Calculated results with some random noise added

approximate hybrid DFT (HSE06) run on rutile GeO2 [P42/mnm], F on O's site next to N on O's site finished: pair binding energy for neutral defects (> 0 is attractive) = 2.1 eV
approximate hybrid DFT (HSE06) run on diamond cubic Si [Fd-3m], Ge on Si's site next to Sb on Si's site finished: pair binding energy for Ge_Si^× + Sb_Si^• → (Ge_Si-Sb_Si)^• (> 0 is attractive) = 0.09 eV
approximate DFT (r2SCAN) run on 4H-silicon carbide, ruthenium interstitial migration, neutral charge state finished: migration energy in the (0 0 1) plane = 1.63 eV
approximate hybrid DFT (HSE06) run on monoclinic zirconia, complex of calcium replacing zirconium and yttrium replacing zirconium (remark: the host may rearrange around Ca_Zr–Y_Zr(-1); the host may rearrange around Ca_Zr(0)) finished: pair binding energy for Ca_Zr^× + Y_Zr′ → (Ca_Zr-Y_Zr)′ (> 0 is attractive) = 0.3 eV